| Formula | Space group | Functional | Debye velocity [km s⁻¹] |
|---|---|---|---|
| Sr4Zn3Mn | P4/mmm | ML-DFT (r2SCAN) | 2.3 |
| TiNbGa₂ | Fm3̄m | ML-DFT (r2SCAN) | 2.9 |
| MnPbO₃ | R3̄ | ML-r²SCAN+U | 2.3 |
| Li₂Zr₃Cd₂₁Cu₃B₂ | Pmm2 | ML-DFT (r2SCAN) | 2.3 |
| Zr₃Rh₂PdAgIn₂ | Amm2 | ML-DFT (r2SCAN) | 2.6 |
| Sr₂Zr₆AlGe₆Pt₄ | Cmcm | ML-DFT (r2SCAN) | 2.9 |
| Zn₂ScFe | P4/mmm | ML-DFT (r2SCAN) | 2.9 |
| Mg₄Bi₂C | I4/mmm | ML-DFT (r2SCAN) | 2.3 |
| SmAg4Cd2 | I4/mmm | ML-DFT (r2SCAN) | 1.8 |
| Sr₂MnHfO₆ | Fm3̄m | ML-r²SCAN+U | 4.6 |
| Ca₂Rh₃Ru₃S₄ | P2/m | ML-DFT (r2SCAN) | 3.4 |
| Ti3Au2Y3 | Immm | ML-DFT (r2SCAN) | 2.5 |